Estimates for ideal, clean interfaces

At the ML-r²SCAN+rVV10 level, P4/mmm FeNi(001) on P42/mnm IrO2(110) shows a work of separation of 4.29 J/m².
According to ML-r²SCAN+rVV10, cubic KCl(100) covered by rhombohedral BaSiF6(10-10) has a work of separation of 0.22 J/m².
According to ML-r²SCAN+rVV10, monoclinic Zn2V2O7(021) covered by orthorhombic Pt2Ge3(100) (remark: this method failed a lab check: work of separation) has a work of separation of 1.15 J/m².
At the ML-r²SCAN+rVV10 level, orthorhombic GdScO3(001) covered by cubic CoGa(110) (remark: this method failed a lab check: work of separation) shows a work of separation of 1.49 J/m².